formula, space group, method, effective mass of holes [m_e]
NpFr₂F₆, P-3m1, ML-r²SCAN+U, 48